In place of calculations or measurements, all entries below give a machine-learned model's estimate of what the named method would yield. Some random noise has been added.

For the bulk-to-interface transfer energy (dopant energy at the best interface site minus that in the semiconductor) for an interface between HfB2 and Si(001) containing a single P atom replacing Si (remark: an idealized interface), the estimated r2SCAN value is -1.1 eV.
Using estimated r2SCAN+rVV10, we find that the relaxed work of adhesion for an interface holding S impurities at 8.4e14 cm⁻² between Au(111) and rock salt-type NbN(001) (remark: this method has passed no lab check, and failed one on pairs that react) is 0.5 J/m2.
For the Te_O substitutional defect paired with Ti on the Al sublattice at nearest-neighbour distance in θ-Al2O3, estimated HSE06 gives the pair stabilization energy (energy saved by combining two neutral defects into a neutral complex) as -0.1 eV.
System: an interstitial Hf atom and the Cl_i defect on neighbouring sites in Si; functional: estimated HSE06; binding energy (energy released when two neutral defects form a neutral pair): 0.60 eV.
The estimated r2SCAN functional places the interfacial segregation energy for the Zr interstitial at the boundary between Si(110) and a film of PdCu3 (relaxed from COD 5910109) (remark: an idealized interface) at -3.0 eV.
Property: trapping energy (energy released when the neutral cluster binds one more neutral interstitial); system: interstitial Ag attached to the Mg4V cluster in Ge; estimated HSE06 value: about 3.1 eV.
Using estimated HSE06, we find that the neutral-state binding energy for a defect pair in GaAs (F-43m) with the Hf_Ga substitutional defect next to a single Pd interstitial is 0.8 eV.
If you need the association energy (energy released on pairing, with all species neutral) for a defect pair in ZnSe with N substituting for Se next to N occupying one Se site, estimated HSE06 gives about 0.38 eV.
For reference, the estimated r2SCAN+rVV10 relaxed film-substrate work of separation for rutile-type IrO2(101) covered first with 0.44 ML of N and then with Cu(111) (remark: this method has passed no lab check, and failed one on pairs that react) is 1.3 J/m2.
As for ruthenium diboride-type RuB2(110) covered first with F at a coverage of 1/4 ML and then with Cu(001) (remark: not checked against measurements), the separation energy per unit area (after relaxation, impurity kept on the side that minimizes the energy) with estimated r2SCAN comes out at 1.6 J/m2.
Next is the CuPd(110)/zircon-type YVO4(100) junction incorporating 1/2 ML of Ti (remark: this method failed a lab check: a work of adhesion's change between two substrates), where estimated r2SCAN+rVV10 puts the relaxed separation energy per unit area at 2.33 J/m2.
Within estimated r2SCAN, the segregation energy for substitutional P at the plane of contact between Ga (α-gallium) and Ge(001) (remark: an idealized interface) comes to about -1.2 eV.
What does estimated r2SCAN give for the interface segregation energy (lowest-energy interface site minus semiconductor bulk site) of the amorphous Ga0.9Al0.1O1.5/Si(001) heterointerface hosting N at an interstitial site (remark: an idealized interface; a learned potential made the glass)? -1.7 eV.
Result for an interstitial Al atom and substitutional F on the As site on neighbouring sites in BAs, estimated HSE06 level, association energy (energy released on pairing, with all species neutral): about 4.3 eV.
The estimated r2SCAN value of the segregation energy (negative when the best interface site is more stable than a site inside the semiconductor) for a substitutional Te atom where Zn meets Si(111) (remark: an idealized interface) is -2.3 eV.
With exchange and correlation described by estimated r2SCAN, the relaxed work of separation (cost per unit area of detaching the film, with the impurity on the more favourable face) for the In(101)/Al-ended Ti2AlN(0001) (211 MAX structure) junction incorporating O at a dose of 1.3e15 cm^-2 (remark: not checked against measurements) is about 0.3 J/m².
Estimated HSE06 predicts the pairwise binding energy for a defect pair in silicon with Fe on a host lattice site next to Fe on a host lattice site (remark: all defects neutral) to be 1.3 eV.
We consider a complex of one vacancy and three In on adjoining lattice sites in germanium after capturing an interstitial Mn atom, for which the estimated HSE06 interstitial detachment energy (cost of moving the added interstitial far from the cluster, all species neutral) is 2.61 eV.
